Approximate values from a learned model for possibly hypothetical materials (not simulated directly).

[ML-HSE06+SOC] MgSe/In0.3125Al0.6875As0.5625Sb0.4375 on InP(110) (remark: this method failed a lab check): valence band step from In0.3125Al0.6875As0.5625Sb0.4375 to MgSe = -2.20 eV
[ML-HSE06+SOC] CdMgS (Cd content 93.75%)/In0.5Al0.375Ga0.125As, (001) orientation, at the in-plane lattice constant of InP (remark: this method failed a lab check): valence band step from In0.5Al0.375Ga0.125As to Cd0.9375Mg0.0625S = -1.26 eV